Estimates from a network trained on simulations for possibly hypothetical materials

With ML-DFT-r2SCAN, we obtain for Ba2RaSr3V12N24 [P-31m] an electronic permittivity by r2SCAN of 7.72. Calculations on MgSb2Se4 [R-3m] with ML-DFT-r2SCAN yield an electronic permittivity of 13.5.